Surrogate-model predictions

Q: What does surrogate r²SCAN+rVV10 give for P6/mmm SrAg5(0001) on P-62m Pd2Si(11-21)?
A: The ideal work of separation is 2.37 J/m^2.

Task: estimate the surrogate r²SCAN+rVV10 result for P6322 Ni3N(0001) on Fm-3m Pd(100).
Answer: ideal work of separation 3.97 J/m^2